Rough figures, taken from calculations and perturbed at random.

Estimated work of separation per unit area for SiTe<sub>2</sub>(0001) on a Ti<sub>2</sub>GaC(0001) substrate (approximate r²SCAN+rVV10): about 3.3 J/m2.
The conduction band lineup (Si<sub>0.59375</sub>Ge<sub>0.40625</sub> measured from Si<sub>0.0625</sub>Ge<sub>0.9375</sub>) obtained with approximate HSE06+SOC for SiGe (Ge fraction 0.9375)/SiGe (Ge fraction 0.40625), pseudomorphic on Si<sub>0.125</sub>Ge<sub>0.875</sub>(001) is -0.34 eV.
The approximate r²SCAN result for the (+2/0) defect level above the top of the valence band of a defect pair of oxygen-site nitrogen and indium-site zirconium in cubic In<sub>2</sub>O<sub>3</sub> is 0.7 eV.
Approximate r²SCAN | a defect pair of nitrogen-site carbon and an oxygen vacancy defect in Si<sub>2</sub>N<sub>2</sub>O (Cmc2<sub>1</sub>) | lowest energy found relative to the nearest-neighbour configuration for defects 3.89 Å apart in charge state +1 | about 1.58 eV
Note that the approximate HSE ΔE<sub>m</sub> for 3D migration for interstitial gold diffusion in corundum Al<sub>2</sub>O<sub>3</sub> (charge state -1) (remark: In r2SCAN a form with the displaced host atom further from the guest, or the host further rearranged, lies up to 0.1 eV below the lowest compact form) is about 1.00 eV.
Here the segregation energy relative to the bulk for a-Ti<sub>0.50</sub>Si<sub>0.50</sub>/Si (contact sample 14, dopant: Al_Si, plane 3, site 1, NN: 4 Si) is given by approximate HSE06 (VASP, unrelaxed) as about -1.7 eV.
In the case of vanadium migration by the vacancy mechanism in TaN (P-6m2, WC-type, on Ta's site, paired with a vacancy of Ta), the E<sub>m</sub> (3D, upper bound) from approximate r²SCAN is 3.87 eV.
At the approximate HSE level, the binding energy E<sub>b</sub> for E<sub>F</sub> = E<sub>v</sub> + E<sub>g</sub>/2 (isolated defects minus complex) for a defect pair of copper-site magnesium and copper-site zinc in cuprite (Cu<sub>2</sub>O) (remark: the host may rearrange around Mg_Cu–Zn_Cu(0)) is 0.6 eV.
In this work, the metastable (-2/-3) defect level below the bottom of the conduction band for a defect pair of hafnium-site gallium and hafnium-site silicon in HfZrO<sub>4</sub> (Pc, an ordered alloy) (remark: some electrons of Ga_Hf–Si_Hf(-3) may be the host's own) at the approximate HSE level is 1.0 eV.
The approximate PBE0 (+3/+1) defect level above the top of the valence band for a defect pair of oxygen-site chlorine and an oxygen interstitial in monoclinic ZrO<sub>2</sub> (remark: Cl_O–O_i(+3) has rearranged away from the named sites) is 1.06 eV.
The table lists the approximate HSE metastable (0/-1) defect level below the bottom of the conduction band for a defect pair of a silicon vacancy defect and a silicon vacancy defect in 3C-SiC (remark: v_Si–v_Si(0) can rearrange into a lower defect) as about 0.36 eV.
Within approximate r²SCAN, the unrelaxed work of adhesion for crystalline MoVC2 on amorphous HfO2 with 4.5 O/nm² between them (remark: a learned potential made the glass) comes to about 3.6 J/m2.
For the binding energy E<sub>b</sub> for (Sn<sub>Hf</sub>-Li<sub>i</sub>)′ formed from Sn<sub>Hf</sub>′′ + Li<sub>i</sub><sup>•</sup> (isolated defects minus complex) of a defect pair of hafnium-site tin and the lithium interstitial in monoclinic HfO<sub>2</sub> (P2<sub>1</sub>/c), approximate HSE yields about 0.85 eV.
At the approximate r²SCAN with HSE06 band edges level, the E<sub>c</sub> − E<sub>F</sub> at the interface for NiB on 3C-SiC(110) (remark: this method failed its lab check) is 0.27 eV.
In this work, the unrelaxed work of adhesion for the a-SiO<sub>2</sub>–Co<sub>3</sub>Os interface (remark: a learned potential made the glass) at the approximate r²SCAN level is 0.29 J/m2.
Approximate r²SCAN | a defect pair of oxygen-site chlorine and zirconium-site yttrium in m-ZrO<sub>2</sub> (remark: the host may rearrange around Cl_O–Y_Zr(+2); the host may rearrange around Cl_O(+3)) | binding energy E<sub>b</sub> for (Cl<sub>O</sub>-Y<sub>Zr</sub>)<sup>••</sup> formed from Cl<sub>O</sub><sup>•••</sup> + Y<sub>Zr</sub>′ (isolated defects minus complex) | 0.91 eV
When H as an interstitial at the interface of In0.25Ga0.75As on GaAs(001) (1.56×10¹⁴ per cm²) is treated with approximate r²SCAN, the change in band lineup (In<sub>0.25</sub>Ga<sub>0.75</sub>As minus GaAs) is -0.03 eV.
